Machine-learning estimates, not calculations

According to surrogate r2SCAN+rVV10, tetragonal CoPt(100) on top of trigonal CaO2H2(0001) (remark: this method failed a lab check: work of separation) has a work of separation of 0.62 J/m².
At the surrogate r2SCAN+rVV10 level, orthorhombic NiSi(001) on top of orthorhombic MgSiN2(010) (remark: this method failed a lab check: work of separation) shows a work of separation of 2.51 J/m².